A fitted model's guesses for materials that may not exist (not simulated directly):

1. rhombohedral Cs₂CdNp₃S₈ (cesium cadmium neptunium sulfide) (R3m): ML-r2SCAN+rVV10 mh 6.8 m_0